Approximate values from a learned model for real and hypothetical materials (not first-principles results):

ML-HSE06+SOC run on InGaP (In content 25%)/SiGe (Ge content 18.75%) interface (substrate: Si(001)) (remark: this method failed a lab check) finished: hole barrier from the first layer into the second = -0.18 eV
ML-r²SCAN+rVV10 with HSE06 band edges run on NaCl(100) (Fm-3m) contacted by MnPt(001) (P4/mmm) (remark: this method failed a lab check) finished: electron barrier = 2.56 eV
ML-r²SCAN+U run on Ca2CdGaO5 (Ima2) finished: estimated band gap = 0.60 eV
ML-r²SCAN with HSE06's shift run on B2O3 glass (remark: a learned potential made the glass; this method failed a lab check) finished: estimated Tauc gap = 8.06 eV